| compound | symmetry | functional | effective mass of electrons [m_0] |
|---|---|---|---|
| monoclinic Na₂ZnHfO₄ | Pc | ML-r2SCAN | 0.4 |